Estimates, from a fitted model

Columns: ML-estimated fundamental band gap [eV]; ML-estimated average atomic volume [Å³]; ML-estimated high-frequency permittivity
Ca0.08Eu0.92Mg2Sb2: 0.8 29.5 9.6
LiC2N3: 5.3 10.61 3.14
tetragonal Ir0.54Co0.46O2 (space group P4_2/mnm): 0.72 10.37 11.6
LaFe0.9Ca0.1AsO: 0.42 18.04 11.0
Mn0.11Zn0.89S: 3.5 19.91 5.4
NaSnIrRhS6: 1.2 19.59 8.7
BaBiLa0.95Ce0.05S4: 1.6 26.6 8.3
Cu2ZnSn0.37Si0.63S4: 2.2 18.84 6.3
ScBa2SbTe5: 0.9 34.4 10.0
CaZrO0.25S2.75: 2.3 20.9 7.2
InSb0.13P0.87: 1.0 26.4 10.4
BaSe0.95O0.05: 3.3 35.0 4.75
Ga2In6SrSiS15: 2.6 23.1 5.7
Fe2GeSe4: 0.58 21.4 10.8
Al0.98SbIn0.02: 1.7 29.0 10.2
K3PrCl5.4Br0.6 (space group Fm-3m): 5.9 32.1 2.59